These calculated values have been blurred a little, so none is exact.

Here the association energy for E$_{F}$ at midgap (positive = bound) for the vacancy-H pair (V$_{O}$–H$_{i}$) in β-Ga$_{2}$O$_{3}$ (C2/m) is given by approximate HSE06 as -0.6 eV.
Our approximate PBE0 estimate of the association energy for La$_{Ca}^{-}$ + La$_{Ca}^{0}$ → (La$_{Ca}$-La$_{Ca}$)$^{-}$ (positive = bound) for the La-La pair (La$_{Ca}$–La$_{Ca}$) in cubic CaF$_{2}$ (remark: the host may rearrange around La_Ca–La_Ca(-1); the host may rearrange around La_Ca(-1)) is 0.7 eV.
The approximate HSE06 association energy for E$_{F}$ at midgap (positive = bound) for Be on Ga's site next to Si on As's site in zinc-blende GaAs (F-43m) is -0.58 eV.
Within approximate HSE06, the association energy for S$_{P}^{+}$ + V$_{P}^{-}$ → (S$_{P}$-V$_{P}$)$^{0}$ (positive = bound) for the S-vacancy pair (S$_{P}$–V$_{P}$) in GaP (gallium phosphide) (remark: the host may rearrange around S_P–v_P(0); S_P–v_P can rearrange into a lower defect; v_P can rearrange into a lower defect) comes to about 0.74 eV.
The predicted association energy for E$_{F}$ at the VBM (positive = bound) for the Cd-Si pair (Cd$_{Ga}$–Si$_{Ga}$) in GaN (gallium nitride), using approximate HSE06, is 0.17 eV.
With the approximate r2SCAN functional, the association energy for C$_{O}^{+}$ + C$_{O}^{+}$ → (C$_{O}$-C$_{O}$)$^{2+}$ (positive = bound) for the C-C pair (C$_{O}$–C$_{O}$) in monoclinic ZrO$_{2}$ (remark: a level of C_O–C_O may be missing) works out to 5.67 eV.
Going by approximate PBE0, the association energy for Ba$_{Hf}^{0}$ + Sr$_{Hf}^{2-}$ → (Ba$_{Hf}$-Sr$_{Hf}$)$^{2-}$ (positive = bound) for Ba on Hf's site next to Sr on Hf's site in monoclinic HfO2 (P21/c) (remark: the host may rearrange around Ba_Hf(0)) should be about 0.2 eV.
The association energy for P$_{N}^{0}$ + Sn$_{Ga}^{+}$ → (P$_{N}$-Sn$_{Ga}$)$^{+}$ (positive = bound) obtained with approximate HSE06 for the P-Sn pair (P$_{N}$–Sn$_{Ga}$) in GaN (gallium nitride) is -0.27 eV.
The association energy for In$_{Sn}^{-}$ + Zn$_{Sn}^{-}$ → (In$_{Sn}$-Zn$_{Sn}$)$^{2-}$ (positive = bound) that approximate r2SCAN assigns to the In-Zn pair (In$_{Sn}$–Zn$_{Sn}$) in rutile SnO$_{2}$ (P4$_{2}$/mnm) is about -0.25 eV.
For a system consisting of the Y-H pair (Y$_{Ti}$–H$_{i}$) in anatase (TiO$_{2}$), the approximate r2SCAN association energy for Y$_{Ti}^{0}$ + H$_{i}^{+}$ → (Y$_{Ti}$-H$_{i}$)$^{+}$ (positive = bound) is 0.1 eV.
We report the approximate HSE06 association energy for E$_{F}$ at midgap (positive = bound) for the Cl-Zn pair (Cl$_{O}$–Zn$_{Al}$) in alpha-Al$_{2}$O$_{3}$ (R-3c) as about 1.22 eV.
Estimated association energy for Al$_{Si}^{-}$ + Si$_{Hf}^{2-}$ → (Al$_{Si}$-Si$_{Hf}$)$^{3-}$ (positive = bound) for the Al-Si pair (Al$_{Si}$–Si$_{Hf}$) in HfSiO$_{4}$ (I4$_{1}$/amd) (remark: Al_Si–Si_Hf can rearrange into a lower defect) (approximate r2SCAN): about 0.09 eV.
Next is the Si-O pair (Si$_{Zr}$–O$_{i}$) in monoclinic ZrO$_{2}$, where approximate r2SCAN puts the association energy for Si$_{Zr}^{0}$ + O$_{i}^{+}$ → (Si$_{Zr}$-O$_{i}$)$^{+}$ (positive = bound) at 0.9 eV.
If you need the association energy for E$_{F}$ at the CBM (positive = bound) for the As-S pair (As$_{Si}$–S$_{Si}$) in Si, approximate HSE06 gives about 1.2 eV.
